Within ML-r²SCAN, Gd$_{12}$InGaNi$_{7}$ [I-4m2, tetragonal] is found to have an energy width ΔE of the hyperbolic window of 0.000 eV.
VMo$_{5}$Ge$_{2}$ [P-4m2, tetragonal] was studied in ML-r²SCAN, where its energy width ΔE of the hyperbolic window equals 0.000 eV.
Within ML-r²SCAN, IrZnSn$_{4}$ [C2/m, monoclinic] is found to have an energy width ΔE of the hyperbolic window of 0.000 eV.
Within ML-r²SCAN, Ni$_{3}$InTe$_{2}$ [I4/mmm, tetragonal] is found to have an energy width ΔE of the hyperbolic window of 0.000 eV.
Within ML-r²SCAN, Sr$_{2}$AuGe$_{3}$ [C2/m, monoclinic] is found to have an energy width ΔE of the hyperbolic window of 0.000 eV.
Within ML-r²SCAN, LaAl$_{9}$Zn$_{6}$Pt$_{5}$ [P3m1, trigonal] is found to have an energy width ΔE of the hyperbolic window of 0.000 eV.
Within ML-r²SCAN, Ru$_{2}$MnAg [P4/mmm, tetragonal] is found to have an energy width ΔE of the hyperbolic window of 0.000 eV.
Mg$_{3}$Pt$_{2}$Zn$_{4}$ [C2/m, monoclinic] was studied in ML-r²SCAN, where its energy width ΔE of the hyperbolic window equals 0.000 eV.
Within ML-r²SCAN, MgAlAuIn [Pmmm] is found to have an energy width ΔE of the hyperbolic window of 0.000 eV.
Ba2Rh5Si4 [Fmmm] was studied in ML-r²SCAN, where its energy width ΔE of the hyperbolic window equals 0.000 eV.
Within ML-r²SCAN, Na3Sn5 [I4/mmm] is found to have an energy width ΔE of the hyperbolic window of 0.000 eV.
Nb5Ni4As4 [I4/m] was studied in ML-r²SCAN, where its energy width ΔE of the hyperbolic window equals 0.000 eV.
HfZr$_{4}$Sn$_{4}$Rh [R3m, rhombohedral] was studied in ML-r²SCAN, where its energy width ΔE of the hyperbolic window equals 0.000 eV.
Pd$_{2}$PtB [Pmmn, orthorhombic] was studied in ML-r²SCAN, where its energy width ΔE of the hyperbolic window equals 0.000 eV.
CaZn$_{12}$ [I4/mmm, tetragonal] was studied in ML-r²SCAN, where its energy width ΔE of the hyperbolic window equals 0.000 eV.
RhAuTi2 [P4/mmm] was studied in ML-r²SCAN, where its energy width ΔE of the hyperbolic window equals 0.000 eV.
Within ML-r²SCAN, Zr$_{2}$Co$_{2}$Cu$_{9}$Ge$_{7}$ [R-3m, rhombohedral] is found to have an energy width ΔE of the hyperbolic window of 0.000 eV.
SrCo$_{2}$Al$_{10}$ [P4mm, tetragonal] was studied in ML-r²SCAN, where its energy width ΔE of the hyperbolic window equals 0.000 eV.
Within ML-r²SCAN, Pt$_{2}$HgGa [P4/mmm, tetragonal] is found to have an energy width ΔE of the hyperbolic window of 0.000 eV.
Hf$_{6}$Zr$_{3}$InB$_{6}$N$_{5}$ [P2, monoclinic] was studied in ML-r²SCAN, where its energy width ΔE of the hyperbolic window equals 0.000 eV.
Within ML-r²SCAN, SrCa$_{3}$MgGa$_{3}$Ir$_{4}$ [Pmn2$_{1}$, orthorhombic] is found to have an energy width ΔE of the hyperbolic window of 0.000 eV.
Within ML-r²SCAN, CaGa7Co3Sn3 [P63mc] is found to have an energy width ΔE of the hyperbolic window of 0.000 eV.
Within ML-r²SCAN, Ba4P2PdRh [C2] is found to have an energy width ΔE of the hyperbolic window of 0.001 eV.
ScSr$_{2}$CaPt [P4/mmm, tetragonal] was studied in ML-r²SCAN, where its energy width ΔE of the hyperbolic window equals 0.000 eV.
Mg$_{4}$Pt$_{2}$Ag [R-3m, rhombohedral] was studied in ML-r²SCAN, where its energy width ΔE of the hyperbolic window equals 0.000 eV.
Within ML-r²SCAN, Sr$_{2}$Pd$_{3}$AuAl$_{4}$ [P-4m2, tetragonal] is found to have an energy width ΔE of the hyperbolic window of 0.000 eV.
NiVS$_{4}$ [C2/m, monoclinic] was studied in ML-r2SCAN+rVV10, where its energy width ΔE of the hyperbolic window equals 0.009 eV.
Within ML-r²SCAN, Sr2MgPd4As3 [P-4m2] is found to have an energy width ΔE of the hyperbolic window of 0.000 eV.
Within ML-r²SCAN, K$_{3}$Rb$_{2}$Sc$_{10}$B$_{5}$ [P3, trigonal] is found to have an energy width ΔE of the hyperbolic window of 0.000 eV.
Ba2NiAs7 [P-4m2] was studied in ML-r²SCAN, where its energy width ΔE of the hyperbolic window equals 0.000 eV.
Within ML-r²SCAN, CaLaPdGa [Amm2] is found to have an energy width ΔE of the hyperbolic window of 0.000 eV.
Ni2SiTe4 [Pm] was studied in ML-r2SCAN+rVV10, where its energy width ΔE of the hyperbolic window equals 0.000 eV.